These calculated values have been blurred a little, so none is exact.

For the VBO (barrier for holes) of a-Ti0.6La0.4O1.8 deposited on 4H-SiC (remark: a learned potential made the glass), approximate r2SCAN with hybrid band edges yields 2.21 eV.
At the approximate hybrid DFT (HSE06) level, the acceptor level (0/-) below Ec for a complex of W incorporated on the Hf sublattice and Zr incorporated on the Hf sublattice in monoclinic HfO2 is 0.4 eV.
Question: For In for Si in plane 1 (site 3, with 4 Ti and 2 Si as neighbours) at a contact of amorphous Ti0.50Si0.50 on Si, sample 7, what is the bulk-to-site segregation energy in approximate r2SCAN (VASP, relaxed)? Answer: about -1.46 eV.
Approximate DFT (r2SCAN) free energy change per solute atom on segregation from the bulk to grain boundaries for O in Rh at 500 K: about -1.1 eV.
Method: approximate DFT (r2SCAN); property: ΔE relative to the closest pair (lowest found, q = -2, d = 4.61 Å); structure: N on S's site next to Nb on Mo's site in 2H-MoS2 (P63/mmc); value: -0.4 eV.
Here the energy of an interstitial in In0.25Ga0.75N away from the interface, relative to the main interface site for interstitial Cl at the In0.25Ga0.75N/GaN(0001) interface (2D concentration of 2.85×10¹⁴ atoms per cm²) is given by approximate hybrid DFT (HSE06) as about 0.24 eV.
The approximate DFT (r2SCAN) result for the transition level (3-/4-) above Ev of a complex of a vacant Hf site and a vacant O site in polar orthorhombic HfO2 (Pca21) (remark: v_Hf–v_O(-4) may not be converged) is 4.25 eV.
The approximate HSE06 + spin-orbit coupling prediction for the bulk-to-site segregation energy of sample 20 of the contact of amorphous Ti0.50Si0.50 on silicon with Si replaced by B at plane 5, site 2 (4 Si neighbours) is about -0.38 eV.
As for a complex of Al incorporated on the Y sublattice and H at an interstitial site in cubic Y2O3 (Ia-3), the double donor level (2+/+) below Ec with approximate hybrid DFT (HSE06) comes out at 5.02 eV.
What does approximate DFT (r2SCAN) give for the migration barrier in all three dimensions of Co_i migration in Sc2O3 (Ia-3, bixbyite, q=+3) (remark: r2SCAN's barrier changed by -0.30 eV from the smaller supercell to the larger, so it may not be converged in the cell's size; At the highest saddle the closed shell isn't the lowest electronic state; If the spin changes on the way, to 2 unpaired electrons, the barrier in r2SCAN in the smaller cell could be as low as 2.16 eV; If the spin changes on the way, to 4 unpaired electrons, the barrier in r2SCAN could be as low as 2.07 eV; If the spin changes on the way, to 4 unpaired electrons, the barrier in HSE06 could be as low as 1.94 eV)? about 2.74 eV.
Method: approximate DFT (r2SCAN); property: transition level (-/3-) above Ev; structure: C on O's site next to F on O's site in α-Al2O3 (R-3c) (remark: C_O–F_O(-1) has rearranged away from the named sites); value: 7.02 eV.
Checked the approximate r2SCAN+rVV10 with HSE06 band edges band offset VBM(WSe2) − VBM(CdPSe3) for a CdPSe3/WSe2 van der Waals heterostructure (remark: this method failed a lab check: barrier for holes) and got about 0.94 eV.
The entry for a BN/TiNBr van der Waals heterostructure (remark: this method failed a lab check: barrier for holes) records the approximate r2SCAN+rVV10 with HSE06 band edges band offset VBM(TiNBr) − VBM(BN) as -0.1 eV.
Within the approximate DFT (r2SCAN) approximation, the Ea for diffusion for migration of the Ag_Mo–Va_Mo pair in Mo takes the value about 4.03 eV.
Applied to P63/mmc RhTe(10-10) on P42/mnm Bi2MgO6(110) (remark: this method failed a lab check: work of separation), approximate r2SCAN+rVV10 gives the W_sep as 1.46 J/m^2.
For a complex of C incorporated on the B sublattice and C incorporated on the N sublattice in c-BN, approximate DFT (r2SCAN) gives the association energy for (C_B–C_N) (q = +1) from C_B (q = +1) + C_N (q = 0) (energy cost of separating the pair) as 1.3 eV.
As for a complex of N incorporated on the O sublattice and Nb incorporated on the Zr sublattice in monoclinic ZrO2, the association energy for (N_O–Nb_Zr) (q = -2) from N_O (q = -1) + Nb_Zr (q = -1) (energy cost of separating the pair) with approximate hybrid DFT (HSE06) comes out at about -0.5 eV.
